Neural-network predictions:

Mn3Co20Ge6 in Fm-3m, Co–Mn antisite pair, charge: 0; ML-DFT-r2SCAN; ΔE for site exchange of a nearby atom pair: -0.08 eV
PbHf(AsO4)2 in C2/m, Pb–As antisite pair, charge: 0; ML-DFT-r2SCAN; ΔE for site exchange of a nearby atom pair: 3.70 eV